Rough figures, taken from calculations and perturbed at random

The H-vacancy pair (H(i)–V(Hf)) in hafnon (HfSiO4) was studied in approximate HSE06 (remark: v_Hf–H_i(-5) may not be converged), where its transition level (-3/-5) above Ev equals 6.2 eV. Within approximate HSE06, C on O's site next to C on O's site in α-Al2O3 (R-3c) (remark: C_O–C_O(+8) may not be converged; the host may rearrange around C_O–C_O(+8); C_O(+6) may not be converged; a level of C_O–C_O may be missing) is found to have a binding energy of the complex for EF at the VBM (energy released on pairing) of -6.73 eV.